In place of calculations or measurements, all entries below give a machine-learned model's estimate of what the named method would yield. Some random noise has been added.

The ML-HSE prediction for the binding energy (positive if they attract) (between neutral defects) of a substitutional Au impurity next to a Na interstitial in Ge is 1.1 eV.
Within the ML-HSE approximation, the binding energy for neutral pair from neutral constituents (energy released on pairing) for the complex formed by Au on the Si site and an interstitial W atom (Au_Si–Wᵢ) in zinc blende Si₀.₅Ge₀.₅ (ordered alloy) takes the value 1.2 eV.
For the binding energy for neutral defects (positive = bound) of a C-on-Ge substitution neighboring a Si vacancy in zincblende Si₀.₅Ge₀.₅ (ordered alloy), ML-HSE yields 0.6 eV.
Evaluating the pairing energy for neutral pair from neutral constituents (energy released on pairing) for a complex of substitutional Be on the Ge site and Cu in an interstitial position (Be_Ge–Cu_i) in zinc-blende Si0.5Ge0.5 (ordered mixed crystal) with ML-HSE gives 1.77 eV.
The short answer is that the ML-HSE binding energy (positive if they attract) (between neutral defects) for the bismuth-beryllium pair ($\mathrm{Bi_{Si}}$–$\mathrm{Be_{Si}}$) in diamond cubic Si (Fd$\bar{3}$m) is 2.20 eV.
With exchange and correlation described by ML-HSE, the interstitial detachment energy (cost of moving the added interstitial far from the cluster, all species neutral) for molybdenum at an interstitial site attached to a monovacancy with one Bi substituted in its first shell in diamond cubic silicon is 2.6 eV.
If ML-HSE is used for the complex formed by an interstitial manganese atom and hydrogen at a substitutional site in Ge, the resulting binding energy Eb (energy released on pairing) for neutral defects is 3.12 eV.
What does ML-HSE give for the binding energy (positive if they attract) (between neutral defects) of W$_{Ge}$-Fe$_{Ge}$ in diamond-cubic Ge (No. 227)? about 1.39 eV.
ML-HSE Eb (positive = bound) for neutral defects for the Ni_{Ge}–Au_{Ge} complex in zinc-blende SiGe (ordered arrangement of the alloy atoms): about 0.8 eV.
Note on silicon-I containing a single ruthenium interstitial attached to a vacancy decorated with one Zn on adjacent substitutional sites (remark: all defects neutral): binding energy of the added interstitial with ML-HSE is 3.5 eV.
Entry for the Be–Pd complex (Be_Si–Pd_Si) in Si: ML-HSE pairing energy (energy released on pairing) for neutral defects = 1.3 eV.
Q: What is the ML-HSE total complex binding energy (summed formation energies of the neutral constituents minus that of the neutral cluster) for a single In2V defect in diamond-cubic Ge (Fd-3m, no. 227)? A: about 2.3 eV.
With the ML-HSE functional, the binding energy Eb (neutral defects, positive means attraction) for a defect pair of a substitutional Hf impurity and a substitutional Be impurity in Si-I works out to 1.0 eV.
For the Au–Li complex (Au_Si–Li_Si) in zinc-blende Si0.5Ge0.5 (ordered mixed crystal), the ML-HSE binding energy of the complex (neutral defects, > 0 is attractive) is 0.4 eV.
We report the ML-HSE pairing energy for neutral defects (energy cost of separating the pair) for Re on Si's site next to interstitial Au in diamond cubic Si (Fd-3m) as 1.2 eV.
For reference, the ML-HSE complex binding energy for neutral defects (> 0 is attractive) for O on Ge's site next to Zr on Ge's site in zinc-blende SiGe (F-43m, an ordered alloy) is 1.8 eV.
ML-HSE puts the binding energy of the complex (neutral defects, > 0 is attractive) for the complex formed by an interstitial Co atom and a S substitutional on Si in zinc-blende Si₀.₅Ge₀.₅ (ordered alloy structure) at 1.2 eV.
